A fitted model's guesses (not simulated directly)

| Crystal | Space group | System | Functional | Remark | Result |
|---|---|---|---|---|---|
| Cs3BiV2O8 | P-3m1 | (0001) surface | ML-DFT (r2SCAN) | - | IP 5.17 eV |
| InP/In0.375Al0.4375Ga0.1875P heterostructure on InP(110) | - | - | ML-HSE06 with spin–orbit coupling | this method failed a lab check | Ec(second layer) - Ec(first layer) 0.24 eV |